Surrogate-model predictions

[ML-predicted r2SCAN+rVV10] P63/mmc Ru(10-11) on Pm-3m ThTe(110): work of separation W_sep = 3.43 J m⁻²
[ML-predicted r2SCAN+rVV10] P-3m1 PdTe2(0001) on P-3m1 MgAl2C2(0001) (remark: this method failed a lab check: work of separation): work of separation W_sep = 0.82 J m⁻²
[ML-predicted r2SCAN+rVV10] cubic NbN(100)/hexagonal WN(0001) interface: work of separation W_sep = 4.35 J m⁻²
[ML-predicted r2SCAN+rVV10] hexagonal RhTe(10-10)/orthorhombic RuP2(101) interface (remark: this method failed a lab check: work of separation): work of separation W_sep = 1.46 J m⁻²
[ML-predicted r2SCAN+rVV10] rhombohedral PtCoO2(0001)/cubic Rb2PtCl6(111) interface (remark: this method failed a lab check: work of separation): work of separation W_sep = 1.54 J m⁻²
[ML-predicted r2SCAN+rVV10] Pm-3m NbRh3(111) on R-3c NdAlO3(0001) (remark: this method failed a lab check: work of separation): work of separation W_sep = 1.66 J m⁻²
[ML-predicted r2SCAN+rVV10] hexagonal Dy(0001)/cubic ZrN(100) interface: work of separation W_sep = 2.28 J m⁻²
[ML-predicted r2SCAN+rVV10] I41/amd Sn(101) on Pnma HfSi(001): work of separation W_sep = 1.9 J m⁻²